Estimated by a model fitted to DFT

- ZrO2 (space group P21/c), Mg on interstitial sites with charge 0, monoclinic: estimated r2SCAN migration energy 2.22 eV
- α-BeO, vacancy left by a missing O atom paired with Ge on the Be sublattice at nearest-neighbour distance: ML-predicted HSE06 (remark: shallow levels aren't counted) +2/0 level, VBM-referenced 5.44 eV
- zinc-blende SiGe, As_Si-Au_Si complex, an ordered alloy: surrogate HSE06 defect-pair binding energy for As_Si(+1) + Au_Si(-1) → As_Si–Au_Si(0) 0.39 eV
- rutile SnO2 (space group P42/mnm), Mg on Sn's site next to interstitial Li: ML-HSE06 (remark: shallow levels aren't counted) (0/-1) level measured from the valence band maximum 0.74 eV
- bixbyite In2O3, Hf on In's site next to interstitial Fe: ML-HSE06 equilibrium binding energy at the conduction band's bottom 0.01 eV
- HfZrO4 (space group Pc), W on Hf's site next to Zn on Hf's site, an ordered alloy: surrogate HSE06 stabilization energy of the pair in W_Hf(-4) + Zn_Hf(-2) → W_Hf–Zn_Hf(-6) -0.74 eV
- HfO2 (space group Pca21), 1NN complex of a single Cd atom replacing Hf with Al on the Hf sublattice: estimated HSE06 fixed-charge binding energy (q = +1) 1.19 eV
- β-Ga2O3, Al on Ga's site next to interstitial C: ML-estimated HSE06 (remark: shallow levels aren't counted) ε(+2/+1) above the valence band maximum 2.39 eV
- 4H-SiC (space group P63mc), Mg at a Si site paired with Si in place of one C atom: ML-estimated HSE06 binding energy with pair and constituents neutral 1.42 eV
- rock-salt MgO, As in place of one O atom next to the O vacancy: surrogate HSE06 binding energy of the -1 complex 0.61 eV
- cubic Y2O3, O_i defect paired with the Sr-on-Y substitution at nearest-neighbour distance: estimated HSE06 binding energy (positive if they attract) (Sr_Y(0) + O_i(+1) → Sr_Y–O_i(+1)) 1.04 eV
- diamond, Cu_i interstitial beside a vacant C site: ML-estimated HSE06 (remark: shallow levels aren't counted) charge transition level (+1/0) below the conduction band minimum 4.59 eV
- β-Si3N4 (space group P63/m), magnesium on the silicon site paired with a Na_Si substitution: ML-HSE06 reaction energy gain for Mg_Si(-2) + Na_Si(-1) → Mg_Si–Na_Si(-3) -0.3 eV
- cubic BN, W-on-B substitution and the Mn interstitial on neighbouring sites: estimated HSE06 (remark: shallow levels aren't counted) +3/+2 thermodynamic level (from VBM) 1.69 eV
- cubic Sc2O3, 1NN complex of a vacancy left by a missing Sc atom with one Sn atom in place of a host Sc atom: surrogate HSE06 energy gain upon Sn_Sc(+1) + v_Sc(+1) → Sn_Sc–v_Sc(+2) 0.13 eV
- wurtzite AlN, Sr at a site normally held by Al in the first coordination shell of C substituting for N: surrogate HSE06 binding energy for E_F pinned at the valence band's top 2.95 eV
- α-quartz SiO2, complex of Zr occupying one Si site and substitutional Te on the O site at nearest-neighbour separation: surrogate HSE06 (remark: shallow levels aren't counted) position of the 0/-1 level above the VBM 6.97 eV
- diamond cubic Si (space group Fd-3m), C_Si-Co_i complex: ML-estimated HSE06 complex binding energy, C_Si(0) + Co_i(+1) → C_Si–Co_i(+1) -0.11 eV
- ceria (CeO2) (space group Fm-3m), F at an interstitial site paired with the Li_i defect at nearest-neighbour distance: ML-HSE06 binding energy, neutral complex from neutral partners 3.05 eV
- alpha-Al2O3 (space group R-3c), single Na interstitial immediately neighbouring an extra H atom between lattice sites: ML-predicted HSE06 neutral binding energy 4.06 eV
- wurtzite GaN, 1NN complex of Sr on the Ga sublattice with a single Re atom replacing Ga: estimated HSE06 (remark: shallow levels aren't counted) +1/0 thermodynamic level (from VBM) 2.06 eV
- ZnS (space group F-43m), I migration by the interstitial mechanism, zinc-blende, charge +1: surrogate HSE06 migration enthalpy 0.7 eV
- wurtzite ZnO, nearest-neighbor pair of a Cu interstitial and substitutional Fe on the Zn sublattice: ML-predicted HSE06 fixed-charge binding energy (q = +3) -0.81 eV
- InP (space group F-43m), W_In with a neighbouring V_In, q = 0, zinc-blende: estimated r2SCAN kinetic barrier to long-range diffusion 2.16 eV
- cuprite Cu2O, H_i-K_i complex: ML-predicted HSE06 binding energy (positive if they attract) (H_i(0) + K_i(+1) → H_i–K_i(+1)) 0.11 eV
- germanium, Te_Ge–V_Ge pair in the +2 charge state: ML-predicted r2SCAN migration barrier 1.39 eV
- bulk 2H-WS2, selenium atom occupying a sulfur site beside aluminum in place of one tungsten atom: ML-estimated HSE06 binding energy (positive if they attract) (Al_W(-1) + Se_S(0) → Al_W–Se_S(-1)) 0.02 eV
- InGaZnO4 (space group P2/m), Sr_Zn-V_Ga complex, an ordered alloy: ML-predicted HSE06 binding energy for all-neutral constituents 0.98 eV
- rhombohedral LaAlO3, N substituting for O in the first coordination shell of one Nb atom in place of a host Al atom: ML-estimated HSE06 defect-pair binding energy for N_O(+1) + Nb_Al(+2) → N_O–Nb_Al(+3) -0.02 eV
- molybdenite (MoS2) (space group P63/mmc), single Na interstitial immediately neighbouring a single K atom replacing Mo: surrogate HSE06 (remark: shallow levels aren't counted) -1/-2 thermodynamic level below the CBM 0.76 eV
- α-SnO (space group P4/nmm), As on O's site next to C on Sn's site: ML-estimated HSE06 (remark: shallow levels aren't counted) transition level above valence band (+1/-1) 0.54 eV
- zinc-blende GaP, complex of Li substituting for Ga and Te on the P site: ML-estimated HSE06 (remark: shallow levels aren't counted) energy of the 0/-1 transition above the valence band top 0.26 eV